Approximate values from a learned model:

Within ML-r2SCAN+rVV10, (S8)3(SbI3) [R3m] is found to have a predicted least direct gap with spin-orbit coupling of 2.37 eV.
HfH24C16S2N12O6 [No. 5] was studied in ML-DFT-HSE06, where its predicted least direct gap with spin-orbit coupling equals 4.23 eV.
C8H5FeNO2S [P21/m] was studied in ML-DFT-r2SCAN, where its predicted least direct gap with spin-orbit coupling equals 2.76 eV.
Rb5IrO6 [C2/m] was studied in ML-DFT-r2SCAN, where its predicted least direct gap with spin-orbit coupling equals 0.43 eV.
Within ML-DFT-HSE06, the cesium potassium technetium oxide Cs4KTcO6 [No. 12] is found to have a predicted least direct gap with spin-orbit coupling of 2.90 eV.
Within ML-DFT-HSE06, TlCdBrCl2 [R-3m] is found to have a predicted least direct gap with spin-orbit coupling of 4.06 eV.
Sr5Ir2C3F15 [No. 8] was studied in ML-DFT-HSE06, where its predicted least direct gap with spin-orbit coupling equals 1.55 eV.
Within ML-DFT-HSE06, Y2V3GaBi4I2O17 [No. 82] is found to have a predicted least direct gap with spin-orbit coupling of 2.61 eV.
Na2SrPbCl6 [R3] was studied in ML-r2SCAN+rVV10, where its predicted least direct gap with spin-orbit coupling equals 4.12 eV.
Within ML-DFT-r2SCAN, Ca2TlCu3ClO10 [No. 2] is found to have a predicted least direct gap with spin-orbit coupling of 0.66 eV.
HAuCO3 [No. 73] was studied in ML-DFT-r2SCAN, where its predicted least direct gap with spin-orbit coupling equals 1.82 eV.
Within ML-DFT-r2SCAN, Mg4TeSe2S [No. 164] is found to have a predicted least direct gap with spin-orbit coupling of 1.66 eV.
Within ML-DFT-HSE06, Te4BiS4(NS4) [No. 2] is found to have a predicted least direct gap with spin-orbit coupling of 1.66 eV.
Within ML-DFT-HSE06, the scandium copper gold oxide Sc2CuAuO4 [No. 166] is found to have a predicted least direct gap with spin-orbit coupling of 3.03 eV.
Li3Al2CuWO10 [No. 13] was studied in ML-DFT-r2SCAN, where its predicted least direct gap with spin-orbit coupling equals 1.20 eV.
Within ML-DFT-HSE06, Tl2ZnI3Cl [P21/m] is found to have a predicted least direct gap with spin-orbit coupling of 3.25 eV.
SbOIBr2 [C2] was studied in ML-r2SCAN+rVV10, where its predicted least direct gap with spin-orbit coupling equals 1.22 eV.
Within ML-r2SCAN+rVV10, the barium silver tin selenide BaAg2SnSe4 [No. 23] is found to have a predicted least direct gap with spin-orbit coupling of 0.62 eV.
Within ML-DFT-HSE06, the actinium selenide Ac2Se3 [No. 62] is found to have a predicted least direct gap with spin-orbit coupling of 1.36 eV.
Within ML-r2SCAN+rVV10, Cd4TeS3 [No. 121] is found to have a predicted least direct gap with spin-orbit coupling of 1.12 eV.
NaLiCaGeO4 [No. 1] was studied in ML-GW (G0W0 from r2SCAN), where its predicted least direct gap with spin-orbit coupling equals 7.03 eV.
Within ML-DFT-HSE06, the strontium calcium copper fluoride SrCaCuF6 [No. 163] is found to have a predicted least direct gap with spin-orbit coupling of 4.62 eV.
Within ML-r2SCAN+rVV10, RbNaSr2Br6 [R-3] is found to have a predicted least direct gap with spin-orbit coupling of 4.96 eV.
Within ML-DFT-HSE06, Rb5SbO5 [No. 36] is found to have a predicted least direct gap with spin-orbit coupling of 2.95 eV.
ZnSb2S6 [No. 12] was studied in ML-DFT-HSE06, where its predicted least direct gap with spin-orbit coupling equals 1.57 eV.
YCuTeSe [No. 14] was studied in ML-DFT-HSE06, where its predicted least direct gap with spin-orbit coupling equals 0.90 eV.
Within ML-r2SCAN+rVV10, the calcium tin telluride Ca3SnTe4 [No. 65] is found to have a predicted least direct gap with spin-orbit coupling of 1.73 eV.
the magnesium cadmium selenide MgCdSe2 [No. 26] was studied in ML-DFT-HSE06, where its predicted least direct gap with spin-orbit coupling equals 2.43 eV.
the cadmium scandium gallium telluride Cd2ScGaTe5 [No. 36] was studied in ML-DFT-HSE06, where its predicted least direct gap with spin-orbit coupling equals 1.08 eV.
Within ML-DFT-HSE06, Sb2Te2Se [No. 166] is found to have a predicted least direct gap with spin-orbit coupling of 0.16 eV.
Cu2ZnSiTe2Se2 [No. 42] was studied in ML-DFT-r2SCAN, where its predicted least direct gap with spin-orbit coupling equals 0.30 eV.
Within ML-r2SCAN+rVV10, the rubidium thallium cerium selenide Rb3TlCe2Se6 [No. 12] is found to have a predicted least direct gap with spin-orbit coupling of 0.43 eV.